ML-r²SCAN with HSE06 band edges gives the Sn(In) defect in Y2Bi12InIrO24 (R-3) (in the growth limit that most favours this defect) (remark: further charges may be stable) a defect formation energy at mid-gap of 0.15 eV. an ML model of the study of a defect (r²SCAN+rVV10, against HSE06's band edges, with one trapped carrier's self-interaction removed) gives the Ni(i) defect in MgHg2S3 (Imm2) (remark: further charges may be stable) an energy of formation of the defect with the Fermi energy at the gap centre, in the growth limit that favours it of 0.98 eV. an ML model of the study of a defect (r²SCAN, against HSE06's band edges) gives the Na(i) defect in SnGe2O6 (C2/c) (remark: further charges may be stable) an energy of formation of the defect with the Fermi energy at the gap centre, in the growth limit that favours it of -0.94 eV. ML-r²SCAN with HSE06 band edges gives the V(Zn) defect in ZnCa2Se3 (Cc) (in the growth limit that most favours this defect) (remark: further charges may be stable) a defect formation energy at mid-gap of 1.10 eV. ML-r²SCAN+rVV10 with HSE06 band edges predicts that the Te(W) defect in W3Te2Se4 (P-6m2) (in the growth limit that most favours this defect) (remark: further charges may be stable) has a defect formation energy at mid-gap of 3.86 eV. ML-r²SCAN+rVV10 with HSE06 band edges predicts that the Te(S) defect in Sb2S3 (Pnma) (in the growth limit that most favours this defect) (remark: further charges may be stable) has a defect formation energy at mid-gap of 0.24 eV. ML-r²SCAN with HSE06 band edges gives the S(i) defect in CdZnS2 (Pna21) (in the growth limit that most favours this defect) (remark: further charges may be stable) a defect formation energy at mid-gap of 1.74 eV. ML-r²SCAN with HSE06 band edges gives the Li(Zn) defect in Ba2ZnSi2O7 (C2/c) (in the growth limit that most favours this defect) (remark: further charges may be stable) a defect formation energy at mid-gap of 0.00 eV.